# Machine-learning estimates

ML-r2SCAN gives PrGeY [Imma] an unscreened plasma frequency of 2.29 eV.

ML-r2SCAN gives Au7Rh13Sn3Al9Sr2 [P3m1] an unscreened plasma frequency of 3.47 eV.

ML-r2SCAN gives Ga2Cu2Sm [Fmm2] an unscreened plasma frequency of 5.03 eV.

ML-r2SCAN predicts that Pt2Fe4Ca [P42/mnm] has an unscreened plasma frequency of 4.11 eV.

ML-r2SCAN predicts that CaLa2Ga6 [P6/mmm] has an unscreened plasma frequency of 3.22 eV.

ML-r2SCAN gives CaAuBa [Pmm2] an unscreened plasma frequency of 2.71 eV.

ML-r2SCAN gives PbPdCa [P-62m] an unscreened plasma frequency of 3.79 eV.

ML-r2SCAN gives Sr2InPt [Amm2] an unscreened plasma frequency of 3.64 eV.

ML-r2SCAN predicts that Au7Ru2Sc3La3 [Pm] has an unscreened plasma frequency of 2.76 eV.

ML-r2SCAN gives HgAg3In9Sr3 [R3m] an unscreened plasma frequency of 3.83 eV.

ML-r2SCAN predicts that Ag5Ca6Ge [Cmmm] has an unscreened plasma frequency of 3.78 eV.

ML-r2SCAN predicts that AlCuAs4W3 [Cmm2] has an unscreened plasma frequency of 2.44 eV.

ML-r2SCAN predicts that TiIrZn3 [P21/m] has an unscreened plasma frequency of 3.32 eV.

ML-r²SCAN+rVV10 predicts that PtPdPu3S12 [P4/mmm] has an unscreened plasma frequency of 1.07 eV.

ML-r2SCAN predicts that dihafnium silicide [I4/mmm] has an unscreened plasma frequency of 4.21 eV.

ML-r²SCAN+rVV10 predicts that NbScC2 [R-3m] has an unscreened plasma frequency of 3.57 eV.